Surrogate-model predictions

Compound, Method, Remark, Result
cubic Si(111)/rhombohedral Ca2PI(0001) stack, surrogate r2SCAN+rVV10, -, interface separation energy 0.7 J/m^2
tetragonal Ta3B2(110)/hexagonal Tl(10-11) stack, surrogate r2SCAN+rVV10, -, interface separation energy 2.18 J/m^2
Li(110) on La2SiO5(−101) (X1 oxyorthosilicate structure), surrogate r2SCAN+rVV10, this method failed a lab check: a work of adhesion's change between two substrates, work of interfacial separation per unit area 0.94 J/m^2
cubic PbSe(110)/tetragonal CsAuCl3(112) stack, surrogate r2SCAN+rVV10, -, interface separation energy 0.33 J/m^2
cubic CoSi(111)/tetragonal OsAl2(001) stack, surrogate r2SCAN+rVV10, this method failed a lab check: work of separation, interface separation energy 4.01 J/m^2
Fm-3m ThP(100) on P-421c Pd4Se(001), surrogate r2SCAN+rVV10, -, interface separation energy 3.17 J/m^2
cubic VRh3(100)/cubic TlBr(110) stack, surrogate r2SCAN+rVV10, this method failed a lab check: work of separation, interface separation energy 1.46 J/m^2
Fe(110) in contact with NbO(110), surrogate r2SCAN+rVV10, "this method has passed no lab check, and failed one on pairs that react", work of interfacial separation per unit area 3.51 J/m^2
cubic Pt(110)/cubic TiRe(111) stack, surrogate r2SCAN+rVV10, -, interface separation energy 6.31 J/m^2
hexagonal Ti(10-10)/orthorhombic BaI2(001) stack, surrogate r2SCAN+rVV10, this method failed a lab check: work of separation, interface separation energy 0.93 J/m^2
tetragonal PdHg(101)/rhombohedral CaCN2(11-20) stack, surrogate r2SCAN+rVV10, this method failed a lab check: work of separation, interface separation energy 0.72 J/m^2
Fm-3m Li2O(111) on P63/mmc InGaO3(0001), surrogate r2SCAN+rVV10, -, interface separation energy 0.75 J/m^2
orthorhombic Cu3Ge(100)/orthorhombic MgSiN2(100) stack, surrogate r2SCAN+rVV10, this method failed a lab check: work of separation, interface separation energy 1.5 J/m^2
P-3m1 Sc2C(01-11) on Pm-3m LaMg(100), surrogate r2SCAN+rVV10, -, interface separation energy 1.45 J/m^2
tetragonal Cr5B3(101)/cubic AlAs(100) stack, surrogate r2SCAN+rVV10, this method failed a lab check: work of separation, interface separation energy 3.22 J/m^2
Bi(0001) in contact with TaB(111), surrogate r2SCAN+rVV10, "this method has passed no lab check, and failed one on pairs that react", work of interfacial separation per unit area 1.19 J/m^2
I4/mcm V5Si3(100) on I41md TaAs(001), surrogate r2SCAN+rVV10, -, interface separation energy 5.83 J/m^2
cubic UO3(100)/tetragonal Cu2ZnSnSe4(100) stack, surrogate r2SCAN+rVV10, -, interface separation energy 0.7 J/m^2
hexagonal Hf(10-10)/rhombohedral GaF3(01-12) stack, surrogate r2SCAN+rVV10, this method failed a lab check: work of separation, interface separation energy 2.8 J/m^2
trigonal CaZn2P2(0001)/monoclinic HfS3(001) stack, surrogate r2SCAN+rVV10, -, interface separation energy 0.42 J/m^2
Pm-3m ThRh3(100) on Pm-3m BaZrO3(100), surrogate r2SCAN+rVV10, this method failed a lab check: work of separation, interface separation energy 2.31 J/m^2
tetragonal W5Si3(110)/hexagonal Pr(0001) stack, surrogate r2SCAN+rVV10, -, interface separation energy 3.09 J/m^2
cubic SmRh(111)/tetragonal Pt2Si(100) stack, surrogate r2SCAN+rVV10, -, interface separation energy 3.18 J/m^2
orthorhombic PtSi(100)/cubic Na(110) stack, surrogate r2SCAN+rVV10, -, interface separation energy 1.64 J/m^2